Output of a DFT surrogate for possibly hypothetical materials (not simulated directly).

Compound & Symmetry & Case & Theory & Result \\
\hline
tetragonal MgBeGe$_2$P$_4$ & I-4 & calculated at 300 K & ML-r2SCAN & frequency at 90% cumulative lattice thermal conductivity 142 cm⁻¹ \\
orthorhombic MgCuSi$_2$ & Pmmn & - & ML-r2SCAN & reflectance at the dip 49.7 % \\
tetragonal Ta$_6$B$_4$O$_{21}$ & P4$_1$ & (113)-oriented surface, from the bulk band edges & ML-r2SCAN & E$_{vac}$ − E$_{CBM}$ 4.77 eV \\
orthorhombic Na$_2$Mg$_5$P$_4$ & Cmcm & - & ML-r2SCAN & bandgap (r2SCAN, SOC not included) 1.95 eV \\
trigonal CaAg$_2$(GeO$_3$)$_2$ & P-3 & - & ML-r2SCAN+rVV10 & predicted bandgap volume deformation potential α$_V$ -0.43 eV \\
hexagonal La$_4$MnZr$_3$O$_{13}$ & P6$_3$ & - & ML-r2SCAN+U & phonon contribution to the Helmholtz free energy (T = 100 K) 54.3 meV atom⁻¹ \\
orthorhombic BaSr$_3$Cu$_8$(ScO$_3$)$_8$ & P222 & - & ML-r2SCAN & density-of-states mass m$_d$* for holes 5.1 m0 \\
rhombohedral In$_4$B$_6$O$_{15}$ & R3 & calculated at 300 K & ML-r2SCAN & frequency at 50% cumulative lattice thermal conductivity 47.5 cm⁻¹ \\